Estimates for ideal, clean interfaces

formula  theory  remark  W_sep [J m-2]
tetragonal Mo3B2 (110) on an orthorhombic RuGa2 (010) substrate  ML-predicted r2SCAN+rVV10  this method failed a lab check: work of separation  4.2
TiN (001)/Nb2O5 (110)  ML-predicted r2SCAN+rVV10  this method failed a lab check: a work of adhesion's change between two substrates  1.4
R-3c AlF3(10-14) on Fm-3m K2SnCl6(110)  ML-predicted r2SCAN+rVV10  -  0.7
cubic FeNi3 (100) on a rhombohedral NaYS2 (10-14) substrate  ML-predicted r2SCAN+rVV10  this method failed a lab check: work of separation  1.5
tetragonal TiAlN2 (001) [rock salt (100)] on a rhombohedral KYS2 (10-14) substrate  ML-predicted r2SCAN+rVV10  this method failed a lab check: work of separation  0.9
A15 Nb3Te (110) on a rhombohedral NdAlO3 (01-12) substrate  ML-predicted r2SCAN+rVV10  this method failed a lab check: work of separation  2
cubic Mg2Ge (110) on a spinel Ag2MoO4 (110) substrate  ML-predicted r2SCAN+rVV10  -  2
hexagonal Ti (0001) on a rhombohedral Bi (0001) substrate  ML-predicted r2SCAN+rVV10  -  1.9
orthorhombic Na3AgO2 (011) on a tetragonal ZnGeAs2 (101) substrate  ML-predicted r2SCAN+rVV10  -  0.8
cubic V3Ge (100) on a cubic SiC2N4 (100) substrate  ML-predicted r2SCAN+rVV10  this method failed a lab check: work of separation  2.4
L21 Co2FeGa (111) on an orthorhombic Fe3Al2Si4 (010) substrate  ML-predicted r2SCAN+rVV10  -  4.7
R-3m PtCoO2(0001) on Fm-3m PbS(100)  ML-predicted r2SCAN+rVV10  this method failed a lab check: work of separation  3.1